crystal & symmetry & functional & daylight through a 10 nm film [%] \\
\hline
IrNbNiPt & P4mm & ML-DFT (r2SCAN) & 13 \\
VIn$_{2}$ & I4/mmm, tetragonal & ML-DFT (r2SCAN) & 14 \\
YMo$_{2}$Si$_{2}$C & P4/mmm, tetragonal & ML-DFT (r2SCAN) & 23 \\
TiPt$_{2}$Co$_{2}$ & Pmmn, orthorhombic & ML-DFT (r2SCAN) & 13 \\
Y$_{8}$As$_{3}$GeTe$_{4}$ & R$\bar{3}$m, rhombohedral & ML-r²SCAN+rVV10 & 50 \\
HfY$_{7}$P$_{8}$ & Fm$\bar{3}$m, cubic & ML-DFT (r2SCAN) & 39 \\
La$_{2}$Ti$_{2}$Ga & C2/c, monoclinic & ML-DFT (r2SCAN) & 19 \\
YPt$_{2}$Bi & P4/mmm, tetragonal & ML-DFT (r2SCAN) & 24 \\
Mg2Ag7In2 & C2/m & ML-DFT (r2SCAN) & 24 \\
Sr$_{4}$Al & P$\bar{4}$2$_{1}$c, tetragonal & ML-DFT (r2SCAN) & 54 \\
ZrNbTaAl & F-43m & ML-DFT (r2SCAN) & 22 \\
Ta$_{7}$Co$_{6}$ & Cmcm, orthorhombic & ML-DFT (r2SCAN) & 16 \\
Ba3LaPt2O9 & C2/c & ML-DFT (r2SCAN) & 86 \\
cubic Fe13 Ge4 Sn1 Tm1 & #225 & ML-DFT (r2SCAN) & 23 \\
Zn$_{2}$SbBa$_{3}$ & P2$_{1}$/m, monoclinic & ML-r²SCAN+rVV10 & 41 \\
BaIrPdAs2 & P-6m2 & ML-DFT (r2SCAN) & 48 \\